Estimated by a model fitted to DFT

diamond cubic Si, vacancy–Cu complex (V(Si)–Cu(i)) by estimated DFT-HSE06 -> E_bind (neutral defects, positive if bound) 2.01 eV
zinc-blende AlAs, Cl–vacancy complex (ClAs–VAl) by ML-estimated DFT-HSE06 -> E_bind (Cl(As)^{2+} + V(Al)^{-} -> (Cl(As)–V(Al))^{+}, positive if bound) 2.09 eV
zinc-blende InP, Sn–Cr complex (Sn(In)–Cr(i)) by ML-predicted DFT-HSE06 (remark: shallow levels aren't counted) -> (3+/2+) triple donor level above the valence band 0.05 eV
baddeleyite-type HfO2, Al–vacancy complex (AlHf–VHf) by estimated DFT-HSE06 -> E_bind (Fermi level in the middle of the gap, positive if bound) -0.01 eV
monoclinic ZrO2 [P21/c], Fe–Nb complex (FeZr–NbZr) by ML-DFT-HSE06 -> E_bind (Fe(Zr)^{-} + Nb(Zr)^{+} -> (Fe(Zr)–Nb(Zr))^{0}, positive if bound) 0.26 eV
α-quartz SiO2, P–H complex (P(Si)–H(i)) by ML-predicted DFT-HSE06 (remark: shallow levels aren't counted) -> (2+/0) transition level above the valence band 3.31 eV
4H-SiC, C-vacancy-assisted migration of C-site As, doubly negative by surrogate DFT-r2SCAN -> migration barrier 3.46 eV
wurtzite AlN, C–Al complex (C(Al)–Al(i)) by ML-predicted DFT-HSE06 -> E_bind (C(Al)^{3-} + Al(i)^{0} -> (C(Al)–Al(i))^{3-}, positive if bound) 6.41 eV